Output of a DFT surrogate for materials that may not exist (not calculations)

ML-HSE06 hybrid DFT gives CaTaSbO6 (Aem2) an estimated band gap of 4.3 eV. ML-r2SCAN meta-GGA gives the Be2GeO4 (111) surface (Fd-3m) (from the bulk band edges) an ionization potential of 6.6 eV. ML-DFT (PBEsol) predicts that Ca2Cu3Mg8Nb6 (R-3m) has an estimated band gap of 0.0 eV. ML-r2SCAN with HSE06 band edges predicts that IrGa on H-terminated diamond(110) (remark: this method failed a lab check) has an electron barrier of 4.9 eV. ML-r2SCAN meta-GGA predicts that KDP (P21/c) has a mean electron mass of 0.5 electron masses. ML-r2SCAN meta-GGA predicts that the neutral C vacancy in antiperovskite Ni3GaC (C-rich limit) has a defect formation energy of -0.8 eV. ML-r2SCAN meta-GGA predicts that Ca8Zr5Ti3O24 (Pm) has an electronic permittivity by r2SCAN of 4.6. ML-r2SCAN meta-GGA predicts that Rb2Mg(H2P2O7)2·2H2O (P-1) has a static permittivity of 5.4. ML-r2SCAN+rVV10 with HSE06 band edges gives hexagonal Ta2GaC(0001) on top of tetragonal Li2CN2(101) (remark: this method failed a lab check) an electron barrier of 1.9 eV. ML-HSE06 hybrid DFT gives La24MgCu7O48 (Cm) an estimated band gap of 1.5 eV. ML-r2SCAN+rVV10 gives non-crystalline As36Sb14Se50 (remark: a learned potential made the glass) a density of 4.7 g/cm³. ML-r2SCAN meta-GGA predicts that the TiCoZnSb2 (101) surface (I4/mmm) has a surface energy of 0.8 J/m².